Surrogate-model predictions

When a Ti(0001) [P6$_{3}$/mmc]/MnPt(001) [P4/mmm] stack is calculated with ML-predicted r2SCAN+rVV10, the work per unit area to separate the interface into two free surfaces is 4.62 J/m². When a TiAl(001) [P4/mmm]/Cu$_{2}$CdGeTe$_{4}$(103) [I$\bar{4}$2m] stack is calculated with ML-predicted r2SCAN+rVV10 (remark: this method failed a lab check: work of separation), the work per unit area to separate the interface into two free surfaces is 3.29 J/m². We ran ML-predicted r2SCAN+rVV10 on Aea2 Si2CN4(100) on P3121 GaAsO4(01-12) and found that its work per unit area to separate the interface into two free surfaces is 2.41 J/m². We ran ML-predicted r2SCAN+rVV10 on a Zr$_{3}$Al$_{3}$C$_{5}$(0001) [P6$_{3}$/mmc]/ThO$_{2}$(111) [Fm$\bar{3}$m] stack (remark: this method failed a lab check: work of separation) and found that its work per unit area to separate the interface into two free surfaces is 1.32 J/m². When a CrB$_{4}$(100) [Pnnm]/Ru(10$\bar{1}$0) [P6$_{3}$/mmc] stack is calculated with ML-predicted r2SCAN+rVV10, the work per unit area to separate the interface into two free surfaces is 5.47 J/m². When a Be(0001) [P6$_{3}$/mmc]/Ti$_{2}$O(10$\bar{1}$0) [P$\bar{3}$m1] stack is calculated with ML-predicted r2SCAN+rVV10, the work per unit area to separate the interface into two free surfaces is 4.06 J/m². We ran ML-predicted r2SCAN+rVV10 on Fm-3m Li2S(110) on I-42d ZnSnP2(110) and found that its work per unit area to separate the interface into two free surfaces is 1.2 J/m². When a Cr$_{2}$AlC(0001) [P6$_{3}$/mmc]/CaTe(100) [Fm$\bar{3}$m] stack is calculated with ML-predicted r2SCAN+rVV10 (remark: this method failed a lab check: work of separation), the work per unit area to separate the interface into two free surfaces is 1.39 J/m². When P-6m2 MoP(10-10) on Pbam Ti9Se2(100) is calculated with ML-predicted r2SCAN+rVV10, the work per unit area to separate the interface into two free surfaces is 4.28 J/m². When an YSi$_{2}$(001) [I4$_{1}$/amd]/LaRh$_{2}$(110) [Fd$\bar{3}$m] stack is calculated with ML-predicted r2SCAN+rVV10, the work per unit area to separate the interface into two free surfaces is 3.7 J/m². We ran ML-predicted r2SCAN+rVV10 on a Ti$_{3}$SiC$_{2}$(0001) [P6$_{3}$/mmc]/LaPt$_{2}$(110) [Fd$\bar{3}$m] stack and found that its work per unit area to separate the interface into two free surfaces is 3.91 J/m². We ran ML-predicted r2SCAN+rVV10 on an YSe(100) [Fm$\bar{3}$m]/KF(100) [Fm$\bar{3}$m] stack (remark: this method failed a lab check: work of separation) and found that its work per unit area to separate the interface into two free surfaces is 0.42 J/m². When Pnnm RuAs2(101) on Fm-3m CdO(100) is calculated with ML-predicted r2SCAN+rVV10, the work per unit area to separate the interface into two free surfaces is 1.11 J/m². We ran ML-predicted r2SCAN+rVV10 on the Ca(001)/zircon-type YPO$_{4}$(100) interface (remark: this method failed a lab check: a work of adhesion's change between two substrates) and found that its reversible work per unit area to separate the interface into two free surfaces is 0.97 J/m². We ran ML-predicted r2SCAN+rVV10 on a Co(100) [Fm$\bar{3}$m]/Cu$_{2}$MgSiS$_{4}$(010) [Pmn2$_{1}$] stack (remark: this method failed a lab check: work of separation) and found that its work per unit area to separate the interface into two free surfaces is 1.46 J/m². We ran ML-predicted r2SCAN+rVV10 on Im-3m W(110) on I4/mcm V5Si3(100) and found that its work per unit area to separate the interface into two free surfaces is 5.05 J/m².